Estimated by a model fitted to DFT

When the first-neighbour pair formed by Cl substituting for O and Nb substituting for In in bixbyite In2O3 is calculated with ML-HSE06, the binding energy evaluated at the host's own trapped hole's level is -0.9 eV.
When the Cr_i-Ni_i pair in 4H-SiC is calculated with ML-HSE06, the binding energy (positive if they attract) (Cr_i(+1) + Ni_i(0) → Cr_i–Ni_i(+1)) is 0.78 eV.
We ran surrogate HSE06 on the first-neighbour pair formed by Nb on the Ga sublattice and substitutional Hf on the Ga site in beta-Ga2O3 (C2/m) and found that its binding energy when E_F lies at mid-gap is -0.61 eV.
When a complex of one Cr atom in an interstitial position and an interstitial Li atom at nearest-neighbour separation in monoclinic HfO2 is calculated with ML-HSE06, the binding energy (positive if they attract) (Cr_i(-1) + Li_i(0) → Cr_i–Li_i(-1)) is 0.75 eV.
When a substitutional Bi impurity complexed with vanadium in an interstitial position in c-silicon is calculated with estimated HSE06, the pairing energy (> 0 is attractive) for Bi$_{Si}^{•}$ + vanadium$_{i}^{•}$ → (Bi$_{Si}$–vanadium$_{i}$)$^{••}$ is -0.15 eV.
We ran ML-estimated HSE06 on B on Zr's site next to C on O's site in monoclinic ZrO2 and found that its binding energy of the +3 complex is 4.28 eV.
We ran ML-estimated HSE06 on the V_Ga-V_Ga complex in wurtzite GaN (P63mc) and found that its defect-pair binding energy for v_Ga(0) + v_Ga(0) → v_Ga–v_Ga(0) is 1.22 eV.